Machine-learning estimates, not calculations

Within ML-predicted r2SCAN+rVV10, Fm-3m Co(111) on P-3m1 AgScSe2(0001) (remark: this method failed a lab check: work of separation) is found to have an ideal work of separation of 1.3 J/m^2. Within ML-predicted r2SCAN+rVV10, cubic TaN(100) covered by trigonal Sc2C(10-10) is found to have an ideal work of separation of 2.7 J/m^2. Within ML-predicted r2SCAN+rVV10, orthorhombic PtGe2(010) covered by fcc Au(111) is found to have an ideal work of separation of 1.9 J/m^2. I4/mmm TaNi2(112) on Fm-3m GdSb(100) was studied in ML-predicted r2SCAN+rVV10, where its ideal work of separation equals 2.9 J/m^2. Within ML-predicted r2SCAN+rVV10, C2/m Hf2Te(001) on R-3m Sr3P2O8(01-12) (remark: this method failed a lab check: work of separation) is found to have an ideal work of separation of 1.1 J/m^2. Within ML-predicted r2SCAN+rVV10, K(110) on LaInO3(100) (orthorhombic perovskite structure) (remark: this method failed a lab check: a work of adhesion's change between two substrates) is found to have an ideal work of separation of 0.9 J/m^2. Pt(001) on WB(112) was studied in ML-predicted r2SCAN+rVV10 (remark: this method has passed no lab check, and failed one on pairs that react), where its ideal work of separation equals 4.6 J/m^2. orthorhombic SrSnO3(001) covered by tetragonal BaSrTi2O6(100) [perovskite (110)] was studied in ML-predicted r2SCAN+rVV10, where its ideal work of separation equals 2.9 J/m^2. Within ML-predicted r2SCAN+rVV10, C15 ZrW2(111) covered by hexagonal La(0001) is found to have an ideal work of separation of 3.5 J/m^2. F-43m CuI(110) on Fm-3m NaI(100) was studied in ML-predicted r2SCAN+rVV10, where its ideal work of separation equals 0.2 J/m^2. Within ML-predicted r2SCAN+rVV10, cubic GaSb(100) covered by bcc V(100) (remark: this method failed a lab check: work of separation) is found to have an ideal work of separation of 3.1 J/m^2. tetragonal Pd4S(100) covered by tetragonal TiAl(101) was studied in ML-predicted r2SCAN+rVV10, where its ideal work of separation equals 4.7 J/m^2. La(111) on W2C(111) was studied in ML-predicted r2SCAN+rVV10 (remark: this method has passed no lab check, and failed one on pairs that react), where its ideal work of separation equals 3 J/m^2. Within ML-predicted r2SCAN+rVV10, cubic Sc3InN(100) covered by rock-salt HoAs(100) is found to have an ideal work of separation of 1.6 J/m^2. Within ML-predicted r2SCAN+rVV10, cubic FeSi(110) covered by cubic Mg2Ge(110) is found to have an ideal work of separation of 2.5 J/m^2. Within ML-predicted r2SCAN+rVV10, delafossite PtCoO2(0001) covered by tetragonal MoO2(101) is found to have an ideal work of separation of 4 J/m^2. cubic TbHg(100) covered by cubic TiW(100) [bcc (100)] was studied in ML-predicted r2SCAN+rVV10, where its ideal work of separation equals 3 J/m^2. D0a TaNi3(100) covered by fluorite-type NiSi2(111) was studied in ML-predicted r2SCAN+rVV10, where its ideal work of separation equals 3.8 J/m^2. Within ML-predicted r2SCAN+rVV10, hexagonal PtSb(10-11) covered by rhombohedral Ni3Se2(10-11) is found to have an ideal work of separation of 1.4 J/m^2. Within ML-predicted r2SCAN+rVV10, B20 PdGa(110) covered by CsCl-type PrHg(110) is found to have an ideal work of separation of 2.5 J/m^2. cubic Rb2PtCl6(110) covered by cubic LaNi2(110) was studied in ML-predicted r2SCAN+rVV10 (remark: this method failed a lab check: work of separation), where its ideal work of separation equals 2.7 J/m^2. Within ML-predicted r2SCAN+rVV10, trigonal Ta2C(0001) covered by hexagonal Y5Ge3(10-10) is found to have an ideal work of separation of 3.7 J/m^2. monoclinic LaTaO4(100) covered by orthorhombic Sr2Ta2O7(010) was studied in ML-predicted r2SCAN+rVV10, where its ideal work of separation equals 1.7 J/m^2. Within ML-predicted r2SCAN+rVV10, tetragonal AuI(001) covered by tetragonal Ta4N5(001) (remark: this method failed a lab check: work of separation) is found to have an ideal work of separation of 0.7 J/m^2. Within ML-predicted r2SCAN+rVV10, rock-salt MgO(100) covered by cubic VH2(111) (remark: this method failed a lab check: work of separation) is found to have an ideal work of separation of 0.5 J/m^2. trigonal B2O3(01-11) covered by cubic TiRu(100) was studied in ML-predicted r2SCAN+rVV10 (remark: this method failed a lab check: work of separation), where its ideal work of separation equals 1.4 J/m^2. cubic Sc3InN(100) covered by cubic RhSi(100) was studied in ML-predicted r2SCAN+rVV10, where its ideal work of separation equals 3.6 J/m^2. Ama2 Sr2SnS4(100) on I41/amd TiO2(101) was studied in ML-predicted r2SCAN+rVV10, where its ideal work of separation equals 0.6 J/m^2. Within ML-predicted r2SCAN+rVV10, post-perovskite CaPtO3(110) covered by fcc Co(100) (remark: this method failed a lab check: work of separation) is found to have an ideal work of separation of 3.6 J/m^2. C15 NdMg2(111) covered by hexagonal TaB2(0001) was studied in ML-predicted r2SCAN+rVV10, where its ideal work of separation equals 3.7 J/m^2. P6/mmm YCo5(11-21) on Im-3m W(100) was studied in ML-predicted r2SCAN+rVV10, where its ideal work of separation equals 4.9 J/m^2. Within ML-predicted r2SCAN+rVV10, Pbcm PbO(100) on R-3m Ba2PCl(0001) is found to have an ideal work of separation of 0.2 J/m^2.